Neural-network predictions:

ML-HSE06 run on K3Cu3P2 [No. 166] finished: estimated electronic band gap = 1.99 eV